Estimated by a model fitted to DFT

At the surrogate r²SCAN+rVV10 level, bcc W(110) on tetragonal KAlF4(001) (remark: this method failed a lab check: work of separation) shows a W_sep of 0.15 J/m2.

According to surrogate r²SCAN+rVV10, orthorhombic Ag5SbS4(010) on monoclinic LaTaO4(100) has a W_sep of 0.49 J/m2.